Estimates from a network trained on simulations for real and hypothetical materials

Ni alloyed with As (T = 450 K) by ML-r²SCAN → ΔG_seg at grain boundaries -0.66 eV
Ti alloyed with Ru (T = 800 K) by ML-r²SCAN → ΔG_seg at grain boundaries -0.53 eV
Cl in Au at 650 K by ML-r²SCAN → ΔG_seg at grain boundaries -0.52 eV
Al alloyed with O (T = 800 K) by ML-r²SCAN → ΔG_seg at grain boundaries -0.30 eV
Be in Mo at 650 K by ML-r²SCAN → ΔG_seg at grain boundaries -1.35 eV
Mo alloyed with Cd (T = 700 K) by ML-r²SCAN → ΔG_seg at grain boundaries -0.99 eV
Ni alloyed with Cd (T = 650 K) by ML-r²SCAN → ΔG_seg at grain boundaries -0.73 eV
Al alloyed with Re (T = 650 K) by ML-r²SCAN → ΔG_seg at grain boundaries -0.29 eV